Please note that all values here are machine-learned estimates of the indicated method's results, not actual calculations or measurements. Some random noise has been added.

For the Nb interstitial at the interface of Si(111) with an overlayer of Au (remark: an idealized interface), the best-site segregation energy (interface minus semiconductor interior) expected from surrogate r2SCAN is -1.64 eV.
Property: interface segregation energy (lowest-energy interface site minus semiconductor bulk site); system: the P_Si substitutional defect at the plane of contact between Ta3Sn (relaxed from COD 4123983) and Si(111) (remark: an idealized interface); surrogate r2SCAN value: about -0.7 eV.
According to surrogate HSE06, the pair stabilization energy (energy saved by combining two neutral defects into a neutral complex) for Ta at a site normally held by Ga as a nearest neighbour of the Be_Ga substitutional defect in Ga2O3 equals 3.9 eV.
The table lists the surrogate HSE06 neutral-pair binding energy (positive when the pair is more stable than its separate neutral parts) for the 1NN complex of a single Ru atom replacing Si with In occupying one Si site in Si (Fd-3m) as about 0.1 eV.
Applied to the nearest-neighbour configuration of Hf on the Zr sublattice and the Co interstitial in zircon, ZrSiO4, surrogate HSE06 gives the neutral-pair binding energy as 0.7 eV.
The pairwise binding energy that surrogate HSE06 assigns to the Te-on-O substitution adjacent to Be occupying one Ti site in SrTiO3 (remark: all defects neutral) is 2.35 eV.
The surrogate r2SCAN data give the work of separation (relaxed separated slabs minus the joined interface, per unit area, with the impurity on its preferred side) for the interface between Os(0001) and Ni2Si(210) (Co2Si structure) containing an amount of H equivalent to 0.68 ML (remark: not checked against measurements) as about 2.4 J/m2.
Note on the W_Ge substitutional defect in the first coordination shell of a single Pt atom replacing Si in SiGe, ordered as zinc blende (the real alloy is random): pair binding energy (neutral charge states, negative if unbound) with surrogate HSE06 is about 0.64 eV.
Q: What is the surrogate r2SCAN interface segregation energy (lowest-energy interface site minus semiconductor bulk site) for In at a site normally held by Si at the interface of Si(001) with an overlayer of Er5Si3 (Mn5Si3 type) (remark: an idealized interface)? A: -1.3 eV.
